Calculated results with some random noise added

wurtzite AlN (P63mc), C on N's site next to O on N's site; approximate HSE06; defect-pair binding energy for C_N(0) + O_N(+1) → C_N–O_N(+1) -0.19 eV
bixbyite In2O3 (Ia-3), Mg in place of one In atom paired with a F interstitial; approximate HSE06 (remark: Mg_In–F_i(0) can rearrange into a lower defect; Mg_In–F_i can rearrange into a lower defect; the host may rearrange around Mg_In(+1); F_i(+1) can rearrange into a lower defect; F_i can rearrange into a lower defect); equilibrium binding energy at the host's own trapped hole's level 0.02 eV
monoclinic HfO2 (P21/c), In on Hf's site next to N on O's site; approximate HSE06; (+4/+3) level measured from the valence band maximum 0.49 eV
wurtzite GaN, substitutional Li on the Ga site next to substitutional C on the N site; approximate HSE06 (remark: C_N–Li_Ga(+3) can rearrange into a lower defect; C_N–Li_Ga can rearrange into a lower defect); transition level above valence band (+3/+1) 1.26 eV